ML-r2SCAN+rVV10 gives TiAl(101) on GeO2(101) (rutile structure) (remark: this method failed a lab check) an ideal work of separation of 3.65 J/m².
ML-r2SCAN+rVV10 gives the molybdenum mononitride (10−10)/CuAu(101) interface (remark: this method failed a lab check) an ideal work of separation of 1.97 J/m².